Machine-learning estimates, not calculations

estimated r2SCAN+rVV10 run on Nb₄O₅(100)/VTc(110) junction finished: work of separation = 3.93 J/m²
estimated r2SCAN+rVV10 run on Pd₃Te₂(110)/bcc W(110) junction finished: work of separation = 3.83 J/m²
estimated r2SCAN+rVV10 run on P63/mmc Hf2S(0001) on F-43m ZnTe(111)B (remark: this method failed a lab check: work of separation) finished: work of separation = 2.26 J/m²
estimated r2SCAN+rVV10 run on TiPtSn(110)/c-BN(110) junction finished: work of separation = 1.44 J/m²
estimated r2SCAN+rVV10 run on Ta(100)/ZrNi₃(101̄1) junction finished: work of separation = 5.46 J/m²
estimated r2SCAN+rVV10 run on Fm-3m Cu(100) on I4/mmm Tb2O2Te(103) (remark: this method failed a lab check: work of separation) finished: work of separation = 1.46 J/m²
estimated r2SCAN+rVV10 run on fcc Co(100)/FeNi₃(100) junction finished: work of separation = 6.43 J/m²
estimated r2SCAN+rVV10 run on Pnma PdSi(101) on P21/c NdPO4(010) (remark: this method failed a lab check: work of separation) finished: work of separation = 0.52 J/m²
estimated r2SCAN+rVV10 run on PdSb₂(111)/Ir(111) junction finished: work of separation = 2.97 J/m²
estimated r2SCAN+rVV10 run on ZrSiS(001)/MoGe₂(100) junction finished: work of separation = 0.55 J/m²
estimated r2SCAN+rVV10 run on Nb₄AlC₃(0001)/InP(110) junction (remark: this method failed a lab check: work of separation) finished: work of separation = 2.8 J/m²
estimated r2SCAN+rVV10 run on I4/mcm Hf2Ge(112) on Im-3m Ta(110) finished: work of separation = 3.93 J/m²